# Predictions of a model fitted to DFT for materials that may not exist

Calculations on a neutral yttrium vacancy in Y4MgAg3 (No. 47) (Y-rich) with ML-r2SCAN yield an E_form of 1.82 eV.
With ML-r2SCAN, we obtain for a neutral manganese vacancy in trimanganese silicide (No. 123) (Mn-rich) an E_form of 1.44 eV.
Calculations on a neutral dysprosium vacancy in EuDy2S4 (No. 62) (Dy-rich) with ML-r2SCAN yield an E_form of 5.62 eV.
With ML-r2SCAN, we obtain for a neutral manganese vacancy in Mn3In2Zn (No. 12) (Mn-rich) an E_form of 0.56 eV.